Machine-learning estimates, not calculations

According to estimated HSE06, the N_O-Sn_Hf complex in monoclinic HfO2 (remark: shallow levels aren't counted) has a transition level above valence band (+3/+2) of 1.4 eV.